Surrogate-model predictions

fluorite-type calcium fluoride (space group Fm-3m), migration of the scandium interstitial, 1+ charge state by ML-estimated DFT-r2SCAN => migration barrier 1.89 eV
c-boron nitride, complex of cadmium replacing boron and oxygen replacing nitrogen by estimated DFT-HSE06 (remark: shallow levels aren't counted) => transition level above valence band (0/-2) 5.67 eV